| Formula | Symmetry | Case | Method | Remark | Result |
|---|---|---|---|---|---|
| tetragonal TaNi2(110) on tetragonal CuBSe2(101) | - | - | ML-r²SCAN+rVV10 | this method failed a lab check | ideal work of separation (W_sep) 2.29 J m-2 |
| C9H27Si3Sn | No. 155 | (11-23) surface plane | ML-r²SCAN+rVV10 | - | IP 4.92 eV |
| SrY3HfN5 | No. 157 | - | ML-r²SCAN, without spin-orbit coupling, over all directions | - | conduction-band effective mass 0.37 m_0 |
| BiOCl(001) (matlockite type) with an In(101) overlayer | - | - | ML-r²SCAN+rVV10 | this method failed a lab check | separation work 0.30 J m-2 |